One useful number: LaFe1.67Ni0.33Si2 (I4/mmm, no. 139) has an ML-estimated lattice constant of 4.082 Å. One useful number: K2ZnGeTe4 (I-42m, no. 121) has an ML-estimated lattice constant of 9.83 Å. One useful number: TmGa7Au3 (R-3c) has an ML-estimated lattice constant of 7.18 Å. One useful number: LiMgVF6 (P42nm) has an ML-estimated lattice constant of 4.549 Å.